monolayer MoTe2 on AuAl2(111) was studied in ML-r2SCAN+rVV10 with HSE06 band edges (remark: this method failed a lab check), where its barrier height ΦBn equals 0.54 eV. Within ML-r2SCAN+rVV10 with HSE06 band edges, monolayer BiOI on Y(10-10) (remark: this method failed a lab check) is found to have a barrier height ΦBn of -0.72 eV.